Formula; Symmetry; System; Functional; Remark; Result
non-crystalline (Al2O3)0.282(SrO)0.526(HfO2)0.192; -; -; ML-r2SCAN+rVV10; a learned potential made the glass; density 4.68 g/cm³
P63/mmc Pt2B(10-10)/Pnna GeAsSe(001) interface; -; -; ML-r2SCAN+rVV10 with HSE06 band edges; this method failed a lab check; electron barrier 1.06 eV
Fr2GeOS2; C2/m; S and Ge on each other's sites, charge: 0; ML-r²SCAN; -; energy to exchange two nearby atoms 4.87 eV
amorphous Sb27Si17As16Bi40; -; -; ML-r2SCAN+rVV10; a learned potential made the glass; formation energy 0.08 eV/atom